AcZr3F15 [R3m] by ML-r2SCAN => effective mass of holes 20.9 m0